Se replacing S (Se_S) in PbS2 (R-3m, No. 166) was studied in ML-HSE06 hybrid DFT (remark: further charges may be stable), where its transition level above valence band (+1/0) equals 0.4 eV.

Within ML-r2SCAN+U, the (120) facet of KFeCl3 (Pnma, No. 62) (from the bulk band edges) is found to have an ionization potential of 6.3 eV.

Within ML-HSE06 hybrid DFT, the (100) facet of GaVO4 (Pa-3, No. 205) (from the bulk band edges) is found to have an ionization potential of 9.7 eV.

amorphous Sc58Si42 oxynitride with 12% N was studied in ML-r2SCAN meta-GGA (remark: a learned potential made the glass), where its formation energy equals -3.1 eV/atom.

Within ML-r2SCAN meta-GGA, Ca2AuGa3Al4 (P-4m2, No. 115) is found to have an energy of formation of -0.5 eV per atom.

Nb15Al6ZnFe14 (P1) was studied in ML-r2SCAN meta-GGA, where its plasma frequency equals 1.6 eV.

amorphous TaSi (atomic ratio Ta:Si = 78:22) was studied in ML-r2SCAN+rVV10 (remark: a learned potential made the glass), where its formation energy equals -0.1 eV/atom.

Within ML-r2SCAN meta-GGA, Cu2Rh (Fd-3m, No. 227) is found to have a shear modulus of 83 GPa.

InP(111)A (F-43m) on a CdTe(100) (F-43m) substrate was studied in ML-r2SCAN+rVV10 with HSE06 band edges, where its valence offset (film less substrate) equals -0.1 eV.

Within ML-r2SCAN meta-GGA, Pd4PtZn5 (P4/mmm, No. 123) is found to have an energy of formation of -0.6 eV per atom.

K2HfO3 (Cmcm, No. 63) was studied in ML-HSE06 hybrid DFT, where its electronic permittivity equals 2.9.

amorphous Al14.4Zr12.4Ba6.6La5.4O61.2 was studied in ML-r2SCAN meta-GGA (remark: a learned potential made the glass), where its static dielectric constant equals 16.

Hf2Sc3TaIrPd (I-43m) was studied in ML-r2SCAN meta-GGA, where its plasma frequency equals 2.6 eV.

C12H14MgLiN10O2 (C2/c, No. 15) was studied in ML-r2SCAN+rVV10, where its bulk modulus equals 19 GPa.

A neutral missing N atom (V_N) in CaTi4N5 (I4/m, No. 87) (N-rich) was studied in ML-r2SCAN meta-GGA, where its defect formation energy equals 3.0 eV.

Within ML-r2SCAN meta-GGA, the (20-3) facet of Dy3O4F (C2/m, No. 12) (remark: 4f levels left out) is found to have an ionization potential of 6.2 eV.

Within ML-r2SCAN+rVV10, amorphous Si–Ba–O–N (32.5 at.% Si, 8.6 at.% Ba, 29.4 at.% O and 29.4 at.% N) (remark: a learned potential made the glass) is found to have a Young's modulus of 101 GPa.

Within ML-r2SCAN with hybrid band edges, the GaN–Al0.9B0.1O1.5 interface (remark: a learned potential made the glass; this method failed a lab check) is found to have an electron barrier of 2.8 eV.

crystalline Nb3HfC4 on amorphous HfSiO4 was studied in ML-r2SCAN meta-GGA (remark: a learned potential made the glass; this method failed a lab check), where its effective work function equals 4.4 eV.

Within ML-HSE06 hybrid DFT, amorphous Sc15.4La11.4Ta6.3Ge3.7O63.2 (remark: a learned potential made the glass) is found to have an estimated gap with tail states of 5.1 eV.

P4/mmm NbIr(101) on Fm-3m ZrO2(111) was studied in ML-r2SCAN+rVV10 (remark: this method failed a lab check), where its work of separation equals 2.1 J/m².

Ba on the Ag site (Ba_Ag) in AgBa2BiSe4 (P2, No. 3) (in the growth that favours it most) was studied in ML-r2SCAN+rVV10 with HSE06 band edges (remark: further charges may be stable), where its formation energy with Fermi level in mid gap equals 1.5 eV.

The (110) facet of Ba3AgN (Pm-3m, No. 221) was studied in ML-r2SCAN meta-GGA, where its work function equals 2.2 eV.

Within ML-r2SCAN with HSE06 band edges, Ge on the N site (Ge_N) in ZnAl3GeN5 (P2221, No. 17) (remark: further charges may be stable) is found to have a transition level above valence band (+1/0) of 1.8 eV.

Interstitial Sn in Hf2Sn2MoWO14 (P-1) was studied in ML-HSE06 hybrid DFT (remark: further charges may be stable), where its transition level above valence band (+1/0) equals 3.2 eV.

Within ML-r2SCAN meta-GGA, CuCaO3 (P21/c, No. 14) is found to have a hole mass of 4 m_e.

amorphous BaSiAsTe (atomic ratio Ba:Si:As:Te = 26:10:38:26) was studied in ML-r2SCAN meta-GGA (remark: a learned potential made the glass), where its static dielectric constant equals 17.

Bi on the Y site (Bi_Y) in Y2BiRuSeO7 (Cmmm, No. 65) was studied in ML-HSE06 hybrid DFT (remark: further charges may be stable), where its transition level above valence band (0/-1) equals 1.5 eV.

Within ML-r2SCAN meta-GGA, the (213) facet of Y2Pt (I4/mcm, No. 140) is found to have a work function of 3.1 eV.

amorphous Nb86Si14 oxynitride with 32% N was studied in ML-r2SCAN meta-GGA (remark: a learned potential made the glass), where its static dielectric constant equals 25.

The Ti–Rh antisite pair in TiRhIrGe (I-4m2, No. 119) (charge: 0) was studied in ML-r2SCAN meta-GGA, where its energy to exchange two nearby atoms equals 1.4 eV.

amorphous Zn20.3Al16.7In7O55.9 was studied in ML-r2SCAN+rVV10 (remark: a learned potential made the glass), where its Young's modulus equals 109 GPa.